{"compound": "non-crystalline Ge28Te39S33", "method": "ML-r²SCAN with HSE06's shift", "remark": "a learned potential made the glass; this method failed a lab check", "predicted Tauc-plot optical bandgap [eV]": 0.87}
{"compound": "non-crystalline Ge9Sb13Te78", "method": "ML-r²SCAN with HSE06's shift", "remark": "a learned potential made the glass; this method failed a lab check", "predicted Tauc-plot optical bandgap [eV]": 0.52}
{"compound": "amorphous Al73Cu27 oxynitride with 45% N", "method": "ML-r²SCAN with HSE06's shift", "remark": "a learned potential made the glass; this method failed a lab check", "predicted Tauc-plot optical bandgap [eV]": 3.56}
{"compound": "non-crystalline Si0.96Al0.04O1.32N0.44", "method": "ML-r²SCAN with HSE06's shift", "remark": "a learned potential made the glass; this method failed a lab check", "predicted Tauc-plot optical bandgap [eV]": 5.71}
{"compound": "non-crystalline 39.7Bi2O3·19Ta2O5·20.6PbO·20.6HfO2", "method": "ML-r²SCAN with HSE06's shift", "remark": "a learned potential made the glass; this method failed a lab check", "predicted Tauc-plot optical bandgap [eV]": 3.57}
{"compound": "non-crystalline 55WO3·28ZrO2·17TeO2", "method": "ML-r²SCAN with HSE06's shift", "remark": "a learned potential made the glass; this method failed a lab check", "predicted Tauc-plot optical bandgap [eV]": 4.02}
{"compound": "non-crystalline 73.8HfO2·9.5Al2O3·9.5Nb2O5·7.1SiO2", "method": "ML-r²SCAN with HSE06's shift", "remark": "a learned potential made the glass; this method failed a lab check", "predicted Tauc-plot optical bandgap [eV]": 4.45}
{"compound": "non-crystalline 91GeO2·9MgO", "method": "ML-r²SCAN with HSE06's shift", "remark": "a learned potential made the glass; this method failed a lab check", "predicted Tauc-plot optical bandgap [eV]": 4.51}
{"compound": "non-crystalline Si0.95Ca0.05O0.995N0.636", "method": "ML-r²SCAN with HSE06's shift", "remark": "a learned potential made the glass; this method failed a lab check", "predicted Tauc-plot optical bandgap [eV]": 5.30}
{"compound": "non-crystalline 35.1In2O3·32.4WO3·17.6SiO2·14.9GeO2", "method": "ML-r²SCAN with HSE06's shift", "remark": "a learned potential made the glass; this method failed a lab check", "predicted Tauc-plot optical bandgap [eV]": 3.89}
{"compound": "amorphous Hf71Fe18Zr7La4 oxynitride with 12% N", "method": "ML-r²SCAN with HSE06's shift", "remark": "a learned potential made the glass; this method failed a lab check", "predicted Tauc-plot optical bandgap [eV]": 3.85}
{"compound": "non-crystalline As46Se49S5", "method": "ML-r²SCAN with HSE06's shift", "remark": "a learned potential made the glass; this method failed a lab check", "predicted Tauc-plot optical bandgap [eV]": 1.51}
{"compound": "non-crystalline 49CaO·27MgO·24GeO2", "method": "ML-r²SCAN with HSE06's shift", "remark": "a learned potential made the glass; this method failed a lab check", "predicted Tauc-plot optical bandgap [eV]": 4.54}
{"compound": "amorphous B41Nb25Te34", "method": "ML-r²SCAN with HSE06's shift", "remark": "a learned potential made the glass; this method failed a lab check", "predicted Tauc-plot optical bandgap [eV]": 1.63}
{"compound": "non-crystalline 92.5SiO2·4.8Ta2O5·2.7Nb2O5", "method": "ML-r²SCAN with HSE06's shift", "remark": "a learned potential made the glass; this method failed a lab check", "predicted Tauc-plot optical bandgap [eV]": 5.36}
{"compound": "amorphous Zr36Al32Y25Hf7 oxynitride with 5% N", "method": "ML-r²SCAN with HSE06's shift", "remark": "a learned potential made the glass; this method failed a lab check", "predicted Tauc-plot optical bandgap [eV]": 4.62}